Neural-network predictions

Cs2AgIrCl6 [Fm-3m] / ML-HSE06 / estimated bandgap energy 2.4 eV
Mo₇PbSe₁₆ (molybdenum lead selenide) [Cm, #8] / ML-HSE06 / estimated bandgap energy 0.8 eV
Na₈HgTe₄ (sodium mercury telluride) [P4/mmm, #123] / ML-HSE06 / estimated bandgap energy 1.7 eV
LiZnIn₁₈FePd₃ [Imm2, #44] / ML-HSE06 / estimated bandgap energy 0.0 eV
MgCo₂Mn₂O₈ (magnesium cobalt manganese oxide) [Imm2, #44] / ML-HSE06 / estimated bandgap energy 3.1 eV
Cs4(O2)6Cl [Im-3] / ML-HSE06 / estimated bandgap energy 1.4 eV
Na₄PuTe₁₀ (sodium plutonium telluride) [I4/m, #87] / ML-HSE06 / estimated bandgap energy 0.0 eV
Ga2BiV12S24 [Imm2] / ML-HSE06 / estimated bandgap energy 0.9 eV
intermetallic Pd₂ZrGa [Pmmn, #59] / ML-HSE06 / estimated bandgap energy 0.0 eV
ScRhNiSn [F-43m] / ML-HSE06 / estimated bandgap energy 0.0 eV
SrMn₂Ir₂O₇ (strontium manganese iridium oxide) [P6₃/m, #176] / ML-HSE06 / estimated bandgap energy 0.7 eV
Li₄Sr₂SbO₂Br [P3m1, #156] / ML-HSE06 / estimated bandgap energy 1.9 eV
Ag₈Bi₂Se (silver bismuth selenide) [C2/m, #12] / ML-HSE06 / estimated bandgap energy 0.0 eV
Sr₂V₂S₃ (strontium vanadium sulfide) [R-3m, #166] / ML-HSE06 with spin-orbit coupling / estimated bandgap energy 0.1 eV
Te₇O₆F₃₀ [P-31m, #162] / ML-HSE06 / estimated bandgap energy 5.1 eV
BeInS₂Br [P-4, #81] / ML-HSE06 / estimated bandgap energy 3.2 eV
Cu₂Mo₂O₇ (copper molybdenum oxide) [C2/m, #12] / ML-HSE06 / estimated bandgap energy 1.6 eV
Y₂O (yttrium oxide) [P-3m1, #164] / ML-HSE06 / estimated bandgap energy 0.0 eV
Rb2NpSnSe4 [P2/m] / ML-HSE06 / estimated bandgap energy 0.9 eV
LiTlMnCl₆ (lithium thallium manganese chloride) [P-31c, #163] / ML-HSE06 / estimated bandgap energy 2.0 eV
Ge₂TlN [P6₃/mmc, #194] / ML-HSE06 / estimated bandgap energy 0.0 eV
CuU₂F₁₀·8H₂O [P2₁/c, #14] / ML-HSE06 / estimated bandgap energy 3.8 eV
MgCd₂S₃ (magnesium cadmium sulfide) [Cc, #9] / ML-DD-RSH-CAM with spin-orbit coupling / estimated bandgap energy 3.6 eV
Cu₃GaN₃ (copper gallium nitride) [P2/m, #10] / ML-HSE06 / estimated bandgap energy 0.0 eV